Estimated by a model fitted to DFT

ML-estimated HSE06 run on hafnium oxide HfO2 in Pca2_1, C_Hf–Si_Hf center finished: binding energy of the complex (energy cost of separating the pair) for (C_Hf–Si_Hf)³⁺ formed from C_Hf²⁺ + Si_Hf⁺ = 1.19 eV
ML-HSE06 run on beta-CSi, I_C–Va_C center finished: binding energy of the complex (energy cost of separating the pair) for (I_C–Va_C)⁺ formed from I_C⁺ + Va_C⁰ = 2.28 eV